Calculated results with some random noise added

formula, case, theory, remark, result
4H-SiC, Cl_C substitution paired with Ti at a Si site, approximate HSE06, -, neutral complex dissociation energy 1.17 eV
rutile SnO2, interstitial Si atoms [+4], approximate HSE06, "In r2SCAN a form with the displaced host atom further from the guest, or the host further rearranged, lies up to 0.2 eV below the lowest compact form", migration barrier (along [0 0 1]) 0.24 eV